crystal	space group	method	vt [km s⁻¹]
BaLa₂F₈	C2/m	ML-r2SCAN	2.3
Ba₉Ti₇Ge₄Pb₁₄O₄₃	Pbcn	ML-r2SCAN	2.3